CuGaZn2 [No. 194] was studied in ML-DFT (r2SCAN), where its formation energy equals 0.0 eV atom⁻¹.
Within ML-DFT (PBEsol), Sc2VSi [P42/n] is found to have a formation energy of -0.4 eV atom⁻¹.
KCsP2S6 [No. 59] was studied in ML-DFT (r2SCAN), where its formation energy equals -0.8 eV atom⁻¹.
IrYSeS2 [No. 62] was studied in ML-HSE06+D3, where its formation energy equals -1.4 eV atom⁻¹.